Surrogate-model predictions

Within ML-predicted HSE06, P replacing a La atom beside C at an O site in hexagonal La2O3 is found to have a stabilization energy of the pair in C_O(-2) + P_La(+2) → C_O–P_La(0) of 2.61 eV.
Within ML-predicted HSE06, the Ag_Ge-N_Ge complex in diamond-cubic Ge (remark: shallow levels aren't counted) is found to have a ε(-1/-2) − E_V of 0.72 eV.
Within ML-predicted r2SCAN, Nb hopping via vacancies in CaF2 (space group Fm-3m) (fluorite-type, on Ca's site, paired with a vacancy of Ca, charge +1) is found to have a migration barrier of 3.08 eV.
Within estimated HSE06, the 1NN complex of interstitial O with a single Cd atom replacing Si in quartz (SiO2) (space group P3221) (remark: shallow levels aren't counted) is found to have a transition level above valence band (0/-1) of 2.02 eV.
The Mo_Al substitutional defect next to Mg occupying one Al site in α-Al2O3 was studied in estimated HSE06, where its binding energy of the complex formed via Mg_Al(-1) + Mo_Al(0) → Mg_Al–Mo_Al(-1) equals 0.09 eV.
Boron substituting for silicon paired with phosphorus at a nitrogen site in orthorhombic Si2N2O was studied in ML-estimated HSE06, where its fixed-charge binding energy for B_Si(0) + P_N(+1) → B_Si–P_N(+1) equals 2.64 eV.
Within estimated HSE06, the nearest-neighbour configuration of Y substituting for Zr and one Sc atom in place of a host Zr atom in zircon, ZrSiO4 is found to have a complex binding energy for total charge -2 of -0.29 eV.
Within surrogate HSE06, an oxygen interstitial beside hafnium replacing a germanium atom in zinc-blende SiGe (an ordered alloy) is found to have a binding energy (positive if they attract) (between neutral defects) of 0.6 eV.
K at an interstitial site next to Re at a site normally held by W in 2H-WSe2 (space group P63/mmc) was studied in estimated HSE06, where its binding energy at E_F = the valence band's top equals -0.42 eV.
Within ML-estimated HSE06, the C_i defect and substitutional As on the N site side by side in cubic BN is found to have a binding energy (positive if they attract) (Fermi level at mid-gap) of 0.96 eV.
A nearest-neighbor pair of an O interstitial and an extra, interstitial C atom in β-Si3N4 was studied in ML-estimated HSE06 (remark: shallow levels aren't counted), where its -1/-2 level relative to the VBM equals 3.53 eV.
Within ML-HSE06, barium substituting for indium paired with a Cr_i interstitial in InGaZnO4 (space group P2/m) (an ordered alloy) is found to have a binding energy for Ba_In(0) + Cr_i(+3) → Ba_In–Cr_i(+3) of 1.2 eV.
In at a Hf site next to a Mn_Hf substitution in monoclinic HfO2 (space group P21/c) was studied in surrogate HSE06, where its binding energy at E_F = mid-gap equals -0.09 eV.
Within ML-predicted HSE06, a complex of a La_In substitution and a missing As atom in In0.5Ga0.5As, with In and Ga in alternate (001) planes (the real alloy is mostly random) is found to have a stabilization energy of the pair in La_In(0) + v_As(+1) → La_In–v_As(+1) of 0.38 eV.
The Zn_In-O_i pair in zinc-blende InP was studied in ML-predicted HSE06, where its binding energy evaluated at the conduction band's bottom equals 0.12 eV.
Within estimated HSE06, the nearest-neighbour configuration of an extra Na atom between lattice sites and Al at a site normally held by Si in Si-I is found to have a pair binding energy at total charge 0 of 0.57 eV.
Within ML-predicted HSE06, Fe on Ti's site next to Si on Ti's site in antiferrodistortive SrTiO3 is found to have a binding energy of the complex formed via Fe_Ti(+1) + Si_Ti(0) → Fe_Ti–Si_Ti(+1) of 0 eV.
As on Be's site next to interstitial Li in wurtzite BeO was studied in ML-HSE06, where its binding energy (positive if they attract) (Fermi level at the valence band's top) equals -3.95 eV.
Within ML-HSE06, As_Si–V_Si pair in the -2 charge state in SiC (3C) is found to have an energy barrier for diffusion (excluding formation) of 3.46 eV.
The interstitial Pd atom carrying total charge +1 in zinc-blende CdTe was studied in surrogate r2SCAN, where its migration barrier equals 0.31 eV.
Tellurium at a nitrogen site next to titanium replacing a gallium atom in wurtzite GaN was studied in surrogate HSE06, where its binding energy when E_F lies at the valence band's top equals -0.44 eV.
A complex of a N_O substitution and S at an O site in α-SnO (space group P4/nmm) was studied in surrogate HSE06, where its neutral binding energy equals 0.27 eV.
The +2 state of the Pd interstitial in zinc-blende GaAs was studied in ML-HSE06, where its activation energy for migration equals 0.68 eV.
Within estimated HSE06, W at an Al site next to an extra, interstitial C atom in wurtzite AlN is found to have a complex binding energy, W_Al(0) + C_i(-2) → W_Al–C_i(-2) of 1.84 eV.
Within ML-HSE06, chlorine at a carbon site paired with germanium on the carbon site in cubic diamond (C) is found to have a binding energy of the complex formed via Cl_C(+2) + Ge_C(0) → Cl_C–Ge_C(+2) of 0.16 eV.
Within surrogate HSE06, substitutional Sr on the Y site paired with the La_Y substitutional defect at nearest-neighbour distance in bixbyite Y2O3 is found to have an energy released by the reaction La_Y(0) + Sr_Y(+1) → La_Y–Sr_Y(+1) of 0.26 eV.
The first-neighbour pair formed by Al occupying one Zn site and a single Si atom replacing Zn in sphalerite ZnTe was studied in estimated HSE06, where its charge-conserving binding energy for Al_Zn(+1) + Si_Zn(+2) → Al_Zn–Si_Zn(+3) equals -0.48 eV.
Ca substituting for Ga and Ta at a site normally held by Ga on neighbouring sites in β-Ga2O3 was studied in estimated HSE06, where its charge-neutral pair binding energy equals 3.62 eV.
Within ML-HSE06, S on O's site next to Si on Ge's site in rutile GeO2 (remark: shallow levels aren't counted) is found to have a +4/+2 ionization level above the VBM of 0.6 eV.
Ag interstitial [0] in rock-salt MgO was studied in ML-estimated r2SCAN, where its kinetic barrier to long-range diffusion equals 0.33 eV.
Within estimated r2SCAN, vacancy-assisted C on Zr sites (with V_Zr), q = -4 in ZrO2 (monoclinic) is found to have a migration energy of 3.51 eV.
The 1NN complex of Na occupying one Hf site with the Ta_Hf substitutional defect in HfZrO4 (space group Pc) (an ordered alloy) was studied in ML-estimated HSE06, where its energy gain upon Na_Hf(-3) + Ta_Hf(-3) → Na_Hf–Ta_Hf(-6) equals -1.02 eV.